Approximate values from a learned model for materials that may not exist (not simulated directly).

In7GaO12 (C2/c), O migration by the vacancy mechanism, charge: -2, path: the easiest by ML-r2SCAN on a learned potential's paths → E<sub>mig</sub> 0.97 eV
Ni<sub>2</sub>SbSe<sub>2</sub> (P6<sub>3</sub>/mmc, #194), Ni vacancy migration, path: the easiest by ML-r2SCAN+rVV10 on a learned potential's paths → E<sub>mig</sub> 1.57 eV